At the ML-r2SCAN meta-GGA level, orthorhombic Ca₃BiO₃Br₃ (Pnma) shows a first-order pressure coefficient of the electronic gap of -57 meV/GPa.